Crystal  Space group  System  Functional  Remark  Result
As(HCO2)3  Cm  -  ML-r2SCAN  -  electron band mass 5 m_e
Li3Gd2ScTi3O12  P-1, triclinic  -  ML-HSE06  -  ε(0) 36
B3Te2  R-3m, rhombohedral  -  ML-r2SCAN  -  ΔE_f 0.1 eV/atom
PtSbAs  P2/m, monoclinic  -  ML-r2SCAN  -  bulk elastic modulus 125 GPa
amorphous Cu37Pb33Ti30 oxide  -  -  ML-r2SCAN+rVV10  a learned potential made the glass  density 6.4 g/cm³
Sn0.03125Ge0.96875/Ge0.375Si0.625 heterojunction, pseudomorphic on Si(110)  -  -  ML-HSE06 with spin–orbit coupling  this method failed a lab check  band offset CBM(Si0.625Ge0.375) − CBM(Ge0.96875Sn0.03125) 0.0 eV
Ca16V7WO32  R3m, rhombohedral  -  ML-r2SCAN+U  -  ΔE_f -3.0 eV/atom
K2HfO2(OH)2·4H2O  P-1, triclinic  vacant H site  ML-r2SCAN+rVV10 with HSE06 band edges  further charges may be stable  (0/−1) CTL above the VBM 2.1 eV